Output of a DFT surrogate for possibly hypothetical materials (not first-principles results).

AlF3 in I4_132, No. 214 was studied in ML-DFT-r2SCAN, where its mh equals 9.2 m₀.